Neural-network predictions:

Crystal & Space group & System & Theory & Remark & Result \\
\hline
amorphous 34.6Al$_{2}$O$_{3}$·46.2ZrO$_{2}$·19.2Nb$_{2}$O$_{5}$ & - & - & ML-r²SCAN with HSE06's shift & a learned potential made the glass; this method failed a lab check & estimated Tauc gap 4.5 eV \\
V$_{3}$Cs$_{2}$FrN$_{6}$ & No. 2 & - & ML-r²SCAN+rVV10 & - & estimated bandgap 1.0 eV \\
SrNiF4 & Cmc21 & F migration by the interstitial mechanism, charge: -1, path: the easiest & ML-r²SCAN+U on a learned potential's paths & - & migration barrier E$_{m}$ 0.1 eV \\
CaBr$_{2}$(110)/ThOTe(001) stack & - & - & ML-r²SCAN+rVV10 with HSE06 band edges & - & valence band step from the substrate to the film -2.5 eV \\
Zr5MnInSn4 & P4/mmm & - & ML-r2SCAN & - & Drude plasma energy ħΩ_p 3.3 eV \\
α-FeSi$_{2}$ on top of 4H-SiC(0001) & - & - & ML-r²SCAN with HSE06 band edges & this method failed a lab check & barrier height Φ$_{Bn}$ 1.1 eV \\
PdRh$_{3}$B$_{2}$ & No. 6 & - & ML-r2SCAN & - & estimated bandgap 0.0 eV \\
BaSi$_{2}$O$_{5}$ & No. 15 & N at the O position (N$_{\mathrm{O}}$), under the most favorable growth conditions for the defect & ML-r²SCAN with HSE06 band edges & further charges may be stable & formation energy (E$_{F}$ = E$_{g}$/2) 2.0 eV \\
ZnS & No. 186 & Cl at the S position (Cl$_{\mathrm{S}}$) & ML-r²SCAN with HSE06 band edges & further charges may be stable & acceptor level (0/-) above E$_{v}$ 3.4 eV \\
amorphous As41Sb11Te36Se12 & - & - & ML-r²SCAN+D3 & a learned potential made the glass & energy of formation 0.1 eV atom⁻¹ \\
BeAu on top of Si(110) & - & - & ML-r²SCAN with HSE06 band edges & this method failed a lab check & barrier height Φ$_{Bn}$ 0.7 eV \\
ZnCu$_{2}$Sc & No. 225 & neutral Sc vacancy defect (Vac$_{\mathrm{Sc}}$), Sc-rich chemical potentials & ML-r2SCAN & - & formation energy 1.7 eV \\
InCaNaF$_{6}$ & No. 150 & - & ML-r2SCAN & - & incompressibility 56 GPa \\
Sc$_{2}$K$_{2}$Se$_{3}$S & No. 13 & - & ML-HSE06 & - & estimated bandgap 2.2 eV \\
P41212 TeO2(100) on P21212 As2SO6(001) & - & - & ML-r²SCAN+rVV10 with HSE06 band edges & - & valence band step from the substrate to the film 1.1 eV \\
Ca$_{8}$SrSb$_{6}$ & No. 148 & pair of Sb_Sr and Sr_Sb antisite defects, charge: 0 & ML-r²SCAN+rVV10 & - & defect formation energy E$_{form}$ of a closely spaced antisite pair 5.0 eV \\
Sb & No. 166 & dilute solid solution of iridium & ML-r²SCAN+rVV10 & - & solution energy E$_{sol}$ (elemental solute reference) 0.8 eV \\
RbO(011)/PbI$_{2}$(0001) [4H polytype] stack, fit 2 & - & - & ML-r²SCAN+rVV10 with HSE06 band edges & - & valence band step from the substrate to the film 1.8 eV \\
Ca2NiZn2 & C2/m & - & ML-r2SCAN & - & electron-phonon resistivity at 300 K 25 uOhm cm \\
W7MoS16 & P-6m2 & S on W's site, in the growth that favours it most & ML-r²SCAN+rVV10 with HSE06 band edges & further charges may be stable & formation energy (E$_{F}$ = E$_{g}$/2) 3.5 eV \\
Y2Cu4Ge3Bi3Se12 & P-1 & - & ML-r²SCAN+rVV10 & - & Drude plasma energy ħΩ_p 1.8 eV \\
amorphous As14Ge17Se69 & - & - & ML-r²SCAN+rVV10 & a learned potential made the glass & density ρ 4.2 g/cm³ \\
La2NiBSb3P & I4/mmm & - & ML-r2SCAN & - & Drude plasma energy ħΩ_p 3.7 eV \\
ZnGeSiO$_{5}$ & No. 146 & - & ML-r²SCAN+U & - & incompressibility 150 GPa \\
a-Ge$_{14}$Te$_{25}$S$_{61}$ & - & - & ML-HSE06 & a learned potential made the glass & estimated E$_{g}$ excluding tail states 2.1 eV \\
Na$_{4}$P$_{2}$S$_{6}$ & No. 12 & - & ML-r2SCAN & - & static dielectric constant κ 7 \\
RbBrF$_{4}$ & No. 140 & - & ML-r2SCAN & - & conduction-band effective mass 1.6 m₀ \\
V2Cr8Fe & C2/m & - & ML-r²SCAN, quasi-harmonic to first order & - & α$_{V}$/3 at 300 K (r2SCAN) 10 10⁻⁶/K \\
ordered Ge$_{0.3125}$Si$_{0.6875}$ & No. 1 & Ga at the Ge position (Ga$_{\mathrm{Ge}}$) & ML-HSE06 & further charges may be stable & acceptor level (0/-) above E$_{v}$ 0.0 eV \\
UYTl$_{2}$S$_{4}$ & No. 1 & - & ML-r²SCAN+rVV10 & - & conduction-band effective mass 0.8 m₀ \\
PdIn on top of Ga$_{2}$AsSb(001) & - & - & ML-r²SCAN with HSE06 band edges & this method failed a lab check & barrier height Φ$_{Bn}$ 0.2 eV \\
ScRbSe$_{2}$O$_{8}$ & No. 164 & - & ML-HSE06 & - & estimated bandgap 5.8 eV \\